ML-r²SCAN+rVV10 predicts that non-crystalline Sb16Si26Te58 (remark: a learned potential made the glass) has a formation energy of 0.03 eV per atom.
ML-r²SCAN+rVV10 predicts that amorphous Al38Hf34Zr28 oxide (remark: a learned potential made the glass) has a formation energy of -3.53 eV per atom.
ML-r²SCAN+rVV10 predicts that amorphous Sn58Mo35Ca7 oxide (remark: a learned potential made the glass) has a formation energy of -2.01 eV per atom.
ML-r²SCAN+rVV10 predicts that non-crystalline Al0.67Ta0.21Te0.12O1.77 (remark: a learned potential made the glass) has a formation energy of -2.90 eV per atom.